Neural-network predictions (not simulated directly):

Calculations on an orthorhombic NiSi(001) contact on monoclinic HfSe3(10-1) with ML-r2SCAN+rVV10 with HSE06 band edges (remark: this method failed a lab check) yield a ΦBn of 0.72 eV.
With ML-r²SCAN, we obtain for BaZn (Pm-3m) a mean linear CTE at 300 K of 22.2 10⁻⁶/K.
With ML-r2SCAN+rVV10 with HSE06 band edges, we obtain for a monoclinic Ni3Sn4(20-1) contact on rhombohedral Al2O3(0001), fit 3 (remark: this method failed a lab check) a ΦBn of 4.77 eV.
Calculations on amorphous Si81B13Mg6 oxynitride with 54% N with ML-r2SCAN+rVV10 (remark: a learned potential made the glass) yield a density ρ of 2.67 g/cc.
Calculations on Ca10Zr8Ta12C25 (#5) with ML-r²SCAN yield an estimated band gap Eg of 0.00 eV.
With ML-r2SCAN+rVV10 with HSE06 band edges, we obtain for a Cd(0001) contact to h-BN monolayer (remark: this method failed a lab check) a ΦBn of 2.42 eV.
With ML-r2SCAN+rVV10 on a learned potential's paths, we obtain for Bi migration by the interstitial mechanism in CoSi2Bi (P21/m) (path: the easiest) a migration energy of 0.50 eV.
Calculations on the SrSiN2(010) surface (#33) with ML-r²SCAN yield a r2SCAN-calculated oxygen adsorption energy ΔE_O of 0.33 eV.
Calculations on TbHoH6O6 (#176) with ML-r2SCANh yield a high-frequency dielectric constant of 2.93.
With ML-r²SCAN, we obtain for I in Pt at 550 K a Gibbs energy of GB segregation of -1.04 eV.
Calculations on Ta2Se (#194) with ML-r2SCAN+rVV10 yield a ΔHf of -0.38 eV atom⁻¹.
Calculations on LiMgGdO4·H2O (Pna21) with ML-r2SCANh (remark: without LO-TO splitting) yield a highest optical phonon frequency at Γ of 3775 cm^-1.
With ML-RPBE, we obtain for the Co7Ni2Ir(11-1) surface (#12) a CH3 adsorption energy (RPBE) of 0.62 eV.
Calculations on RbScTe2 (#166) with ML-r2SCAN+rVV10 yield an estimated band gap Eg of 1.11 eV.
Calculations on Zn2Fe3O3Se2 (Pbam) with ML-r²SCAN (remark: without LO-TO splitting) yield a highest optical phonon frequency at Γ of 522 cm^-1.
With an ML model of a dielectric-dependent hybrid + spin-orbit coupling, we obtain for the Sr0.5Pb0.5Zr0.75Hf0.25O3–SrZrO3 heterointerface (substrate: Ca0.5Pb0.5Zr0.5Ge0.5O3(001)) (remark: this method failed a lab check) a valence band discontinuity ΔEv (positive if higher in the first layer) of 1.38 eV.